crystal  symmetry  case  functional  result
ScVCu9O15  P21, No. 4  -  ML-PBEsol+U  ΣI_IR 14528 km/mol
Ba2Al2Te3Cl4  Pnnm, No. 58  absolute temperature 300 K  ML-r2SCAN+rVV10  median vg (heat carriers) 1.59 km/s